Output of a DFT surrogate for materials that may not exist:

Calculations on Cr<sub>2</sub>Pd<sub>4</sub>Rh<sub>3</sub> intermetallic in C2/m, no. 12 with ML-r2SCAN yield a DOS(E<sub>F</sub>) of 1.12 per eV per atom.